# Values estimated by a neural network for possibly hypothetical materials (not simulated directly)

MgC6 (P63/mmc) was studied in ML-r2SCAN, where its cohesive energy equals 6.7 eV/atom. Within ML-r2SCAN, V2CaIr9 (P4/mmm) is found to have a cohesive energy of 6.8 eV/atom. Cr4Ir7Si6 (Im-3m) was studied in ML-r2SCAN, where its cohesive energy equals 6.0 eV/atom. Within ML-r2SCAN+rVV10, Tl6GeF3I5 (P3m1) is found to have a cohesive energy of 3.0 eV/atom. Au5Mg2Ir2 (Cmce) was studied in ML-r2SCAN, where its cohesive energy equals 4.0 eV/atom. Within ML-r2SCAN, Sc2CoAuGa10 (P4/mmm) is found to have a cohesive energy of 3.5 eV/atom. ScPtV4 (Cmcm) was studied in ML-r2SCAN, where its cohesive energy equals 5.1 eV/atom. Within ML-r2SCAN, Hf3Er2Mn (Cmmm) is found to have a cohesive energy of 5.1 eV/atom. Within ML-r2SCAN, BaLa4Y12MgAl2 (P222) is found to have a cohesive energy of 3.9 eV/atom. Sc2Nb7 (C2/m) was studied in ML-r2SCAN, where its cohesive energy equals 5.9 eV/atom. Ra4MgRe2O12 (R-3m) was studied in ML-r2SCAN, where its cohesive energy equals 5.6 eV/atom. YbAl13 (Fm-3c) was studied in ML-r2SCAN, where its cohesive energy equals 3.5 eV/atom. Within ML-r2SCAN, TbCu2Tl (Fm-3m) is found to have a cohesive energy of 3.7 eV/atom. Ti3CrIr2 (P4/mmm) was studied in ML-r2SCAN, where its cohesive energy equals 6.0 eV/atom. Na2MnGeSe4 (I-42m) was studied in ML-r2SCAN+rVV10, where its cohesive energy equals 3.5 eV/atom. PdRu2Te6 (P-31m) was studied in ML-r2SCAN+rVV10, where its cohesive energy equals 3.9 eV/atom.